- MnGeF8 (C2/m): ML-r²SCAN+rVV10 highest LO phonon frequency at Γ 788 cm^-1
- LaSc3Ag4S8 (lanthanum scandium silver sulfide) (P2_12_12_1): ML-DFT (r2SCAN) density of states effective mass for electrons 2.8 m₀